Every entry in this file is a machine-learned estimate of what the listed functional would return, not a calculated or measured result. Some random noise has been added.

The estimated r2SCAN number for the relaxed film-substrate work of separation of TiO2(100) (rutile structure) covered first with C at a dose of 6.2e14 cm^-2 and then with Cr(110) (remark: not checked against measurements) is about 1.5 J/m².
Property: work of separation; system: Rh(111) on MgO(110) (rock salt structure) with 1.0e15 atoms/cm² of F where the two meet (remark: not checked against measurements); estimated r2SCAN value: 2.03 J/m².
The relaxed work of separation (cost per unit area of detaching the film, with the impurity on the more favourable face) that estimated r2SCAN+rVV10 assigns to the Ni(001)/B-type pentoxide-type Nb2O5(110) boundary decorated with 1.2e15 atoms/cm² of B (remark: this method failed a lab check: a work of adhesion's change between two substrates) is 2.5 J/m².
[estimated r2SCAN] The relaxed work of separation for the Sb(0001)/ruthenium diboride-type RuB2(110) boundary decorated with an amount of Cl equivalent to 1.38 ML (remark: not checked against measurements) is 0.1 J/m2.
If estimated r2SCAN+rVV10 is used for the Tl(0001)/SnO2-ended BaSnO3(001) (cubic perovskite structure) interface after the addition of C at a coverage of 1/4 ML (remark: this method failed a lab check: a work of adhesion's change between two substrates), the resulting relaxed film-substrate work of separation is about 0.74 J/m².
Method: estimated r2SCAN; property: relaxed work of separation (impurity left on the energetically preferred surface); structure: the Sn(100)/scheelite-type HfGeO4(001) interface after the addition of B at a coverage of 1.10 ML (remark: not checked against measurements); value: 0.4 J/m².
With estimated r2SCAN, the relaxed film-substrate work of separation for Ag(111) on molybdenum disilicide-type MoSi2(001) with S impurities at 7.6e14 cm⁻² where the two meet (remark: not checked against measurements) is about 0.3 J/m².
